# Surrogate-model predictions for known or invented materials

crystal	symmetry	method	ΔEf [eV/atom]
Y5Sc4Si4	I4/m	ML-DFT-r2SCAN	-0.62